Values estimated by a neural network for real and hypothetical materials

ZnAl2O4 [I-4, tetragonal], O_i by ML-r2SCAN with HSE06 band edges (remark: further charges may be stable) -> transition level above valence band (+1/0) 1.09 eV
GeTe2 [P21/c, monoclinic], C_i by an ML model of the study of a defect (r2SCAN+rVV10, against HSE06's band edges) (remark: further charges may be stable) -> defect's formation energy in mid-gap, under the growth that favours it 3.16 eV
Ir(110)/HfSe2 monolayer junction by ML-r2SCAN+rVV10 with HSE06 band edges (remark: this method failed a lab check) -> electron barrier 0.42 eV
I41/a SrWO4(001) on I-42d CdSnP2(100) by ML-r2SCAN+rVV10 with HSE06 band edges -> valence offset (film less substrate) -3.40 eV